non-crystalline K–Ca–O (56.4 at.% K, 7.7 at.% Ca and 35.9 at.% O) by ML-r²SCAN+rVV10 (remark: a learned potential made the glass) -> formation energy relative to the pure elements -1.55 eV/atom
monoclinic K4BrF10 (C2/m, monoclinic) by ML-r2SCAN -> mh* 19.4 m₀